Machine-learning estimates, not calculations

orthorhombic Cs2P3(001) on rhombohedral KHoS2(0001) by surrogate r2SCAN+rVV10 => work of separation 0.58 J/m²